Estimates for ideal, clean interfaces

Calculations on TmMg(100) (Pm-3m) with a ZrH2(112) (I4/mmm) overlayer with ML-estimated r2SCAN+rVV10 yield an ideal work of separation of 2.18 J/m2.
With ML-estimated r2SCAN+rVV10, we obtain for WB2(0001) (P63/mmc) with a PtSi(100) (Pnma) overlayer an ideal work of separation of 4.33 J/m2.